ML estimates for possibly hypothetical materials (not calculations)

Calculations on Zn3Cu (space group I4_1/acd, No. 142) with ML-DFT (r2SCAN) (remark: without LO-TO splitting) yield a maximum zone-center phonon frequency (no LO-TO splitting) of 230 1/cm.